Cu3Al(021) (Pmmn) on top of BaCO3(101) (Pnma) | ML-r2SCAN+rVV10 with HSE06 band edges (remark: this method failed a lab check) | electron injection barrier 2.61 eV
Ti3AlC(100) (Pm-3m) on top of CsAu(110) (Pm-3m) | ML-r2SCAN+rVV10 with HSE06 band edges (remark: this method failed a lab check) | electron injection barrier -0.10 eV
Fm-3m Pt(110) on Pnma Ca3AsN(100) | ML-r2SCAN+rVV10 with HSE06 band edges (remark: this method failed a lab check) | electron injection barrier 1.17 eV
R-3c LaCuO3(01-12) on Pbcn AlTaO4(010) | ML-r2SCAN+rVV10 with HSE06 band edges (remark: this method failed a lab check) | electron injection barrier 3.00 eV